This document contains no calculations or measurements, only machine-learned estimates of what each named method would give. Some random noise has been added.

For the Zn_i defect at the Si(111) face beneath a layer of VCoSi (relaxed from COD 8102916) (remark: an idealized interface), ML-r2SCAN gives the interface segregation energy as about -1.2 eV.
Note that the ML-r2SCAN interfacial segregation energy (energy at the preferred interface site, taking the semiconductor interior as zero) for one Ag atom in an interstitial position placed at the PtIn2-on-Ge(001) interface (remark: an idealized interface) is -1.90 eV.
The value we adopt for the ML-r2SCAN segregation energy (best interface site versus semiconductor bulk, negative values favour pile-up) of a single W interstitial at the interface of Si(110) with an overlayer of V3Si (remark: an idealized interface) is about -2.75 eV.
If you need the segregation energy (final minus initial energy as the dopant leaves the semiconductor interior for the best interface site) for a substitutional Be atom at the interface between TaSi2 and Ge(110) (remark: an idealized interface), ML-r2SCAN gives -0.2 eV.
The table lists the ML-r2SCAN segregation energy (final minus initial energy as the dopant leaves the semiconductor interior for the best interface site) for Mg substituting for Si sitting between the Ni2Si film and the SiGe(110) surface (remark: an idealized interface) as -1.96 eV.
For the ScRh/SiGe(110) heterointerface hosting a single Pd interstitial (remark: an idealized interface), we find the ML-r2SCAN segregation energy (negative when the best interface site is more stable than a site inside the semiconductor) to be -0.8 eV.
For one Al atom in place of a host Si atom at an interface site in the VGe2/SiGe(001) stack (remark: an idealized interface), the dopant segregation energy at the ML-r2SCAN level of theory is about -0.4 eV.
Estimated minimum segregation energy (interface minus semiconductor interior, at the most favourable site) for substitutional Mg on the Si site at the interface that Si(110) forms with NbH2 (remark: an idealized interface) (ML-r2SCAN): -2.4 eV.
Property: dopant segregation energy; system: a single Sb atom replacing Si at the plane of contact between HfN and Si(111) (remark: an idealized interface); ML-r2SCAN value: -0.33 eV.
ML-r2SCAN puts the segregation energy for the Ga-on-Si substitution at the interface that Si(001) forms with La3In (remark: an idealized interface) at -1.18 eV.
For the interface segregation energy (referenced to the dopant inside the semiconductor, negative if the best interface site attracts it) for an interstitial N atom at the interface between RhSi and Ge(001) (remark: an idealized interface), the ML-r2SCAN value is about -2.3 eV.
